Machine-learning estimates, not calculations

Crystal, Space group, System, Functional, Remark, Result
4H-SiC, -, C vacancy paired with interstitial Co, ML-predicted HSE06, -, neutral-state association energy 3.09 eV
rutile GeO2, -, N on O's site next to S on O's site, estimated HSE06, shallow levels aren't counted, transition level above valence band (0/-1) 2.31 eV
monoclinic HfO2, -, "titanium on the hafnium site next to an extra, interstitial copper atom", estimated HSE06, -, fixed-charge binding energy for Ti_Hf(-1) + Cu_i(0) → Ti_Hf–Cu_i(-1) 0.85 eV
2H-WS2, -, Cu_W-Co_i complex, ML-predicted HSE06, -, binding energy evaluated at the valence band's top 0.72 eV
zinc-blende ZnTe, -, La at a site normally held by Zn paired with Ga on the Te sublattice at nearest-neighbour distance, estimated HSE06, -, binding energy of the pair in charge state +1 0.47 eV
wurtzite AlN, -, W at an Al site beside substitutional Mg on the Al sublattice, ML-estimated HSE06, -, binding energy (positive if they attract) (Mg_Al(-1) + W_Al(+2) → Mg_Al–W_Al(+1)) 1.05 eV
β-Ga2O3, -, N_O substitution beside a B_Ga substitution, ML-predicted HSE06, shallow levels aren't counted, thermodynamic 0/-1 level above the valence band 2.65 eV
C, Fd-3m, "interstitial Zr, q = +1, diamond-cubic", surrogate r2SCAN, -, activation energy for migration 2.37 eV
zinc-blende InP, F-43m, nearest-neighbour configuration of a vacancy left by a missing In atom and a single Mo atom replacing In, ML-predicted HSE06, shallow levels aren't counted, distance of the +2/+1 level below the conduction band 1.23 eV
cuprite Cu2O, -, complex of the Ti-on-Cu substitution and a single Cu interstitial at nearest-neighbour separation, ML-HSE06, shallow levels aren't counted, position of the +1/0 level above the VBM 1.06 eV
rutile TiO2, -, B_Ti-Mg_Ti pair, ML-predicted HSE06, -, binding energy associated with B_Ti(-1) + Mg_Ti(-2) → B_Ti–Mg_Ti(-3) 0.05 eV
A-type La2O3, -, single W atom replacing La next to Sr at a site normally held by La, ML-predicted HSE06, shallow levels aren't counted, transition level for -3/-4 relative to the VBM 4.95 eV